Surrogate-model predictions

Within ML-predicted DFT (r2SCAN), Mo interstitial migration in zircon-type HfSiO4 (+1 charge state) is found to have a migration barrier of 0.86 eV.